{"compound": "amorphous titanium silicon oxide (Ti₀.₅₂Si₀.₄₈O₂)", "method": "an ML model of a learned potential", "dens. [g/cc]": 3.00}
{"compound": "Ba2 C7 O1", "space_group": "C2/m", "system": "(130) surface plane", "method": "ML-DFT-r2SCAN", "γ_surf [J/m2]": 0.58}
{"compound": "P6₃/mmc magnesium (0001) on a R-3c indium fluoride (0001) substrate", "method": "ML-r²SCAN+rVV10", "remark": "this method failed a lab check", "work of interfacial separation [J/m2]": 2.36}
{"compound": "R-3m molybdenum diboride (10-14)/I-42m copper cadmium tin sulfide (001) stack", "method": "ML-r²SCAN+rVV10 with HSE06 band edges", "remark": "this method failed a lab check", "electron injection barrier [eV]": 0.27}